Machine-learning estimates, not calculations

We ran ML-estimated r²SCAN+rVV10 on a cubic CsCl (100)/tetragonal CuGaSe2 (110) junction and found that its work of separation is 0.46 J m⁻².
When an orthorhombic TiGe2 (010)/trigonal Ni2In3 (0001) junction is calculated with ML-estimated r²SCAN+rVV10, the work of separation is 1.86 J m⁻².
We ran ML-estimated r²SCAN+rVV10 on a cubic HfRu (110)/orthorhombic Zn2SnO4 (001) [spinel (100)] junction (remark: this method failed a lab check: work of separation) and found that its work of separation is 2.69 J m⁻².
When the interface between Be (0001) and KBr (001) is calculated with ML-estimated r²SCAN+rVV10 (remark: this method failed a lab check: a work of adhesion's change between two substrates), the work of separation is 0.33 J m⁻².
When R-3m CaCN2(01-12) on R-3m B6O(0001) is calculated with ML-estimated r²SCAN+rVV10, the work of separation is 1.3 J m⁻².
We ran ML-estimated r²SCAN+rVV10 on a NiAs-type RhTe (10-11)/cubic ScSe (100) junction and found that its work of separation is 1.83 J m⁻².
When Pm-3m LaCd(100) on P4/mmm FePt(101) is calculated with ML-estimated r²SCAN+rVV10, the work of separation is 3.3 J m⁻².
When the interface between TiN (001) and AlF3 (10−10) is calculated with ML-estimated r²SCAN+rVV10 (remark: this method failed a lab check: a work of adhesion's change between two substrates), the work of separation is 0.45 J m⁻².
We ran ML-estimated r²SCAN+rVV10 on a hexagonal Tc (0001)/rhombohedral YI3 (0001) junction (remark: this method failed a lab check: work of separation) and found that its work of separation is 0.55 J m⁻².
When a hexagonal Ti (0001)/anti-ThCr2Si2-type Gd2BiO2 (103) junction is calculated with ML-estimated r²SCAN+rVV10, the work of separation is 3.08 J m⁻².
We ran ML-estimated r²SCAN+rVV10 on an orthorhombic Ba3P4 (010)/wurtzite-stannite Cu2CdSiS4 (010) junction and found that its work of separation is 0.69 J m⁻².
When a tetragonal NbPd3 (001)/hexagonal LaCu2 (10-11) junction is calculated with ML-estimated r²SCAN+rVV10, the work of separation is 3.14 J m⁻².
We ran ML-estimated r²SCAN+rVV10 on P63/mmc Hf(0001) on Fm-3m HoTe(100) and found that its work of separation is 1.99 J m⁻².
We ran ML-estimated r²SCAN+rVV10 on a hexagonal Zr (0001)/hexagonal Li3P (10-10) junction (remark: this method failed a lab check: work of separation) and found that its work of separation is 1.38 J m⁻².
When the interface between Ce (111) and SrVO3 (110) is calculated with ML-estimated r²SCAN+rVV10 (remark: this method has passed no lab check, and failed one on pairs that react), the work of separation is 2.66 J m⁻².
When a tetragonal MgF2 (100)/cubic TiPtSn (110) junction is calculated with ML-estimated r²SCAN+rVV10, the work of separation is 0.79 J m⁻².
We ran ML-estimated r²SCAN+rVV10 on a tetragonal BaTiO3 (100)/hexagonal BaAgP (10-10) junction and found that its work of separation is 0.7 J m⁻².
We ran ML-estimated r²SCAN+rVV10 on a rhombohedral CaPtF6 (01-12)/trigonal GaPO4 (10-10) junction and found that its work of separation is 0.7 J m⁻².
When a FeB-type TiB (101)/tetragonal Pt2Si (112) junction is calculated with ML-estimated r²SCAN+rVV10, the work of separation is 4.21 J m⁻².
When a L12 ThRh3 (100)/orthorhombic CaCl2 (010) junction is calculated with ML-estimated r²SCAN+rVV10 (remark: this method failed a lab check: work of separation), the work of separation is 0.91 J m⁻².
We ran ML-estimated r²SCAN+rVV10 on P63/mmc Tm(0001) on I41md TaAs(101) and found that its work of separation is 3.79 J m⁻².
When P42/mnm CrO2(110) on Immm V3B4(001) is calculated with ML-estimated r²SCAN+rVV10, the work of separation is 3.61 J m⁻².
When a B1 MgO (100)/orthorhombic perovskite KNbO3 (100) junction is calculated with ML-estimated r²SCAN+rVV10, the work of separation is 0.39 J m⁻².
When Rh(001) on MgB-ended MgB2(10−14) (aluminium diboride structure) is calculated with ML-estimated r²SCAN+rVV10 (remark: this method has passed no lab check, and failed one on pairs that react), the work of separation is 4.09 J m⁻².
We ran ML-estimated r²SCAN+rVV10 on a pyrochlore Bi2Ir2O7 (110)/tetragonal CrO2 (100) junction and found that its work of separation is 1.43 J m⁻².
When Pmmn Cu3Sn(001) on P21/c Co2Al9(101) is calculated with ML-estimated r²SCAN+rVV10, the work of separation is 2.14 J m⁻².
We ran ML-estimated r²SCAN+rVV10 on a fcc Cu (111)/monoclinic BaBiO3 (111) junction (remark: this method failed a lab check: work of separation) and found that its work of separation is 1.79 J m⁻².
We ran ML-estimated r²SCAN+rVV10 on a cubic FeNi3 (110)/cubic V3Ge (110) junction and found that its work of separation is 5.33 J m⁻².
We ran ML-estimated r²SCAN+rVV10 on the interface between Y (0001) and B-terminated ScB2 (0001) (remark: this method has passed no lab check, and failed one on pairs that react) and found that its work of separation is 5.26 J m⁻².
We ran ML-estimated r²SCAN+rVV10 on a MgCu2-type NdPt2 (110)/tetragonal CuAlSe2 (110) junction (remark: this method failed a lab check: work of separation) and found that its work of separation is 1.69 J m⁻².
We ran ML-estimated r²SCAN+rVV10 on a C49 ZrSi2 (001)/body-centered cubic Ra (100) junction and found that its work of separation is 1.09 J m⁻².
When Pm-3m ZrRh3(110) on Immm CsO(011) is calculated with ML-estimated r²SCAN+rVV10 (remark: this method failed a lab check: work of separation), the work of separation is 0.62 J m⁻².